Estimates, from a fitted model

Each compound, then its ML-estimated band gap [eV]
Li4Al4Te19 1.13
Zn0.9Cr0.1O 3.35
BaSc2S2O6 4.15
Zn0.98Mg0.02O 3.32
TaO6 3.56
Zr0.75Sn0.25SiO4 5.81
Ca4ZrPb2S10 1.80
CaMg2P2 2.15
K6CdC0.02Te3.98 2.45
LaMgAgSe3 2.13
Cr3V4Cd6O25 2.44
Ba2BiAlSe5 (Cmc21, #36) 1.88
Tl3AsTe3 0.80
ZnCdW3O8 1.73
Ni0.2GePd0.8Se3 1.33
CsGaH4 (Cmcm, #63) 5.78
Sn0.09Ge0.91Te 0.63
RbB3P2S10 (I41/a, #88) 3.47
NaZnCl3 5.84
Cs0.3Rb0.7I 5.74
Li6Ho12Mo2O25 2.98
Ga4As4Br16N11 3.07
MgTi2(AsO5)2 3.24
Fe0.85Ni0.15As2 0.15
Ba0.9Ca0.1Ho2O4 5.09
magnesium germanium arsenide 1.49
La6Mg3SnS13 2.59
AgAl0.16In0.84Se2 1.47
LiK0.05Na2.95Ir2O6 0.31
LiGaSe4 2.06
TmNb2BiO8 3.44
Al3Te8Hg2Ag3 1.25